Calculated results with some random noise added

Formula  Space group  System  Functional  Remark  Result
monoclinic HfO2  P21/c  W on the Hf sublattice with the Si_Hf substitutional defect as its nearest neighbour  approximate HSE06  some electrons of Si_Hf–W_Hf(-3) may be the host's own; some electrons of Si_Hf(-2) may be the host's own  energy lowering upon pairing, Si_Hf(-2) + W_Hf(-1) → Si_Hf–W_Hf(-3) -0.77 eV
β-Ga2O3  C2/m  substitutional Ge on the Ga sublattice paired with Sn substituting for Ga  approximate HSE06  -  pair binding energy (Ge_Ga(+1) + Sn_Ga(+1) → Ge_Ga–Sn_Ga(+2)) -0.2 eV
rutile TiO2  -  single H interstitial in the first coordination shell of an empty Ti lattice site  approximate HSE06  sensitive to the host's soft mode; the host may rearrange around v_Ti–H_i(0); the host may rearrange around v_Ti(0)  binding energy of the neutral pair 2.15 eV
wurtzite GaN  -  fluorine substituting for nitrogen  approximate HSE06  -  ε(+2/0) measured down from the conduction band edge 0.46 eV
HfSiO4  I41/amd  nearest-neighbor pair of interstitial hydrogen and fluorine replacing an oxygen atom  approximate HSE06  -  binding energy of the +2 complex -0.17 eV
monoclinic ZrO2  -  Ge in place of one Zr atom paired with a Ti_Zr substitution  approximate HSE06  -  transition level below conduction band (+1/0) 4.43 eV
4H-silicon carbide  -  complex of vanadium incorporated on the silicon sublattice and a carbon-site vacancy  approximate HSE06  -  E_bind (positive = bound) for vanadium_Si⁰ + V_C²⁺ → (vanadium_Si-V_C)²⁺ 0.81 eV
GeO2  P42/mnm  Cu(i) carrying total charge +2, rutile, unpaired electrons: 1  approximate r2SCAN  -  migration energy (along [0 0 1]) 0.23 eV
corundum (Al2O3)  -  nearest-neighbour configuration of Ga at a site normally held by Al and a single C atom replacing O  approximate HSE06  some electrons of Ga_Al(-2) may be the host's own  pair binding energy for a Fermi level at the conduction band's bottom -0.35 eV
h-BN  P63/mmc  first-neighbour pair formed by the Al_B substitutional defect and an empty B lattice site  approximate HSE06  Al_B–v_B(-3) has rearranged away from the named sites; Al_B–v_B(-3) may not be converged; v_B(-3) may not be converged; v_B can rearrange into a lower defect  stabilization energy of the pair in Al_B(0) + v_B(-3) → Al_B–v_B(-3) 2.22 eV
zinc-blende GaP  -  Zn_Ga substitution paired with an extra, interstitial hydrogen atom  approximate HSE06  -  binding energy (positive if they attract) (Zn_Ga(-1) + H_i(+1) → Zn_Ga–H_i(0)) 0.86 eV
fluorite CaF2  -  one Y atom in place of a host Ca atom with O on the F sublattice as its nearest neighbour  approximate HSE06  -  energy lowering upon pairing, O_F(-1) + Y_Ca(+1) → O_F–Y_Ca(0) 1.64 eV
InGaZnO4  P2/m  Li on Zn's site next to Li on Zn's site, an ordered alloy  approximate HSE06  -  -1/-2 thermodynamic level (from VBM) 1.63 eV
tetragonal SrTiO3  I4/mcm  single H interstitial as a nearest neighbour of Al at a site normally held by Ti  approximate HSE06  sensitive to the host's soft mode; the perfect host can distort, which the reference lacks  transition level above valence band (+1/0) 0.48 eV
SiO2  -  interstitial Ga atom carrying total charge +1, α-quartz  approximate r2SCAN  -  rate-limiting migration barrier (along [0 0 1]) 0.2 eV
diamond-cubic Ge  Fd-3m  complex of an Al_Ge substitution and substitutional indium on the germanium sublattice  approximate HSE06  -  binding energy (positive if they attract) (between neutral defects) -0.16 eV